Estimated by a model fitted to DFT

the Fddd TiSi2(010)/I4/mcm Co2B(101) interface was studied in estimated r2SCAN+rVV10, where its work of separation (WoS) equals 3.72 J m⁻².
the P42/mnm IrO2(100)/P63/mmc LiO(10-10) interface was studied in estimated r2SCAN+rVV10 (remark: this method failed a lab check: work of separation), where its work of separation (WoS) equals 0.97 J m⁻².
Within estimated r2SCAN+rVV10, P6/mmm FeSn(0001) on F-43m ScPtSb(110) (remark: this method failed a lab check: work of separation) is found to have a work of separation (WoS) of 2 J m⁻².
Within estimated r2SCAN+rVV10, the P63/mmc Tc(0001)/Pnma IrGe(001) interface is found to have a work of separation (WoS) of 3.66 J m⁻².
Within estimated r2SCAN+rVV10, Ca(111) on HfO2(110) (polar orthorhombic hafnia structure) (remark: this method failed a lab check: a work of adhesion's change between two substrates) is found to have an interfacial cleavage energy of 1.7 J m⁻².
Within estimated r2SCAN+rVV10, P6422 TaSi2(0001) on P21/c As2S3(010) (remark: this method failed a lab check: work of separation) is found to have a work of separation (WoS) of 1.35 J m⁻².
P63/mcm Nb5N6(10-12) on P-1 HfZrO4(101) [baddeleyite (-101)] was studied in estimated r2SCAN+rVV10 (remark: this method failed a lab check: work of separation), where its work of separation (WoS) equals 2.49 J m⁻².
Pm-3m ThTe(110) on Pna21 CdP2(100) was studied in estimated r2SCAN+rVV10 (remark: this method failed a lab check: work of separation), where its work of separation (WoS) equals 1.17 J m⁻².
Within estimated r2SCAN+rVV10, Pnma NiSi(011) on Pm-3m TmTl(100) is found to have a work of separation (WoS) of 3.44 J m⁻².
the Fm-3m Co2MnSn(110)/Fd-3m LaMg2(111) interface was studied in estimated r2SCAN+rVV10, where its work of separation (WoS) equals 2.54 J m⁻².
the Pm-3m MgAu(100)/Cc BiScO3(010) interface was studied in estimated r2SCAN+rVV10 (remark: this method failed a lab check: work of separation), where its work of separation (WoS) equals 2.25 J m⁻².
P4/nmm PaAs2(001) on P-6m2 NbN(10-10) was studied in estimated r2SCAN+rVV10, where its work of separation (WoS) equals 1.87 J m⁻².